Calculated results with some random noise added

{"compound": "diamond (carbon)", "system": "Al-Al pair (AlC–AlC)", "method": "approximate HSE06", "(0/-) acceptor level above the valence band [eV]": 3.86}
{"compound": "β-gallium oxide", "system": "Ca-C pair (CaGa–CO)", "method": "approximate HSE06", "remark": "the host may rearrange around C_O–Ca_Ga(+3); C_O–Ca_Ga(+3) may not be converged; the host may rearrange around C_O–Ca_Ga(+1)", "(3+/+) transition level above the valence band [eV]": 1.76}
{"compound": "alpha-alumina", "system": "O-Cl pair (O_i–Cl_O)", "method": "approximate HSE06", "remark": "the host may rearrange around Cl_O(-1)", "binding energy Eb for EF at the CBM (positive = bound) [eV]": 0.4}
{"compound": "silicon-I", "system": "Mn-B pair (Mn_i–B_Si)", "method": "approximate HSE06", "(+/0) donor level above the valence band [eV]": 0.43}